Fe3Si on In2AsP (001) by ML-r2SCAN -> interfacial energy per unit area (γ_int) 1.71 J m⁻²
(100)-oriented Cd2InSbO2 surface in Imm2 by ML-r2SCAN -> specific surface energy 0.38 J m⁻²
ZnSnF6 (01-12) deposited on SnTe (100), fit 2 by ML-r2SCAN+rVV10 (remark: this method failed a lab check) -> separation work 0.25 J m⁻²
AgYNiN2 in P-3 by ML-r2SCAN+rVV10 -> predicted VBM–CBM gap 0.04 eV
RbLiZrTe3 in P2_1/m by ML-r2SCAN+rVV10 -> conduction-band effective mass 0.79 mₑ
Mg3CuGa3Sn2 in P-62m by ML-r2SCAN -> unscreened plasma frequency 5.70 eV
AgCuZrSe3 in P-1 by ML-r2SCAN -> effective mass of holes 0.64 mₑ
RbCuSe3 in P2_1/c by ML-r2SCAN+rVV10 -> effective mass of holes 2.09 mₑ
BaSrPd3O8 in P3121 by ML-r2SCAN -> static relative permittivity 11.6
SrTiO3 (100) covered by LaZn (110) by ML-r2SCAN+rVV10 with HSE06 band edges (remark: this method failed a lab check) -> Schottky barrier to the conduction band 0.10 eV
ZnBr2 bilayer by ML-r2SCAN+rVV10 (remark: this method failed a lab check) -> interfacial work of separation 0.189 J m⁻²
NaScB2O5 in P2_1/c by ML-r2SCAN -> conduction-band effective mass 7.7 mₑ
In0.625Ga0.375As0.4375P0.5625/Si0.09375Ge0.78125Sn0.125 on InP(001) by ML-HSE06 with spin–orbit coupling (remark: this method failed a lab check) -> barrier height for electrons going from In0.625Ga0.375As0.4375P0.5625 to Si0.09375Ge0.78125Sn0.125 -0.05 eV
C32H16Cl2GeN8 in P-1 by ML-HSE06 -> predicted VBM–CBM gap 1.14 eV
C15H13IO3Se in P21 by ML-r2SCAN+rVV10 -> effective mass of holes 7.3 mₑ
In0.3125Al0.6875As0.4375Sb0.5625/InAsP (P fraction 0.5625) heterojunction, coherently strained to (001)-oriented GaSb by ML-HSE06 with spin–orbit coupling (remark: this method failed a lab check) -> barrier height for holes going from In0.3125Al0.6875As0.4375Sb0.5625 to InAs0.4375P0.5625 0.25 eV